Values estimated by a neural network for known or invented materials:

formula  theory  remark  mass per unit volume [g cm⁻³]
amorphous Ba35W12Te53  ML-r2SCAN+rVV10  a learned potential made the glass  5.74
(TeO2)0.795(Li2O)0.205 glass  ML-r2SCAN+rVV10  a learned potential made the glass  5.01